Surrogate-model predictions for real and hypothetical materials

Crystal & Space group & Functional & Bulk modulus [GPa] \\
\hline
TbMgSn & I4/mmm & ML-r2SCAN meta-GGA & 63 \\
Y$_2$ScFeGe$_3$ & I4$_1$/amd & ML-r2SCAN meta-GGA & 88 \\
Ta$_5$Ge$_4$ & R$\bar{3}$ & ML-r2SCAN meta-GGA & 186 \\
VPd$_2$Cu$_2$ & C2/m & ML-r2SCAN meta-GGA & 171 \\
Ti$_3$W$_6$C$_2$S$_3$N$_5$ & P4/mmm & ML-r2SCAN meta-GGA & 172 \\
Sr$_3$Pt$_6$Sn$_2$ & Im$\bar{3}$m & ML-r2SCAN meta-GGA & 97 \\
Cs$_7$Na$_2$CuAg$_3$F$_{19}$ & P2/c & ML-r2SCAN meta-GGA & 29 \\
CaNiSnF6 & P312 & ML-r2SCAN meta-GGA & 65 \\
TaSiN$_3$ & P4$_2$/m & ML-r2SCAN meta-GGA & 184 \\
CaGa$_3$Fe$_4$Si$_3$Ru$_2$ & Cmcm & ML-r2SCAN meta-GGA & 138 \\
CaAu2Cl8 & C2/m & ML-r2SCAN+rVV10 & 14 \\
SnP2Se3S3 & R3 & ML-r2SCAN+rVV10 & 17 \\
CaGa$_2$Sn$_4$ & P4$_2$/mnm & ML-r2SCAN meta-GGA & 47 \\
HfTeS4 & P2/m & ML-r2SCAN+rVV10 & 26 \\
Ag$_8$Au & I4/mmm & ML-r2SCAN meta-GGA & 109 \\
As11Y5O24 & P1 & ML-r2SCAN meta-GGA & 43 \\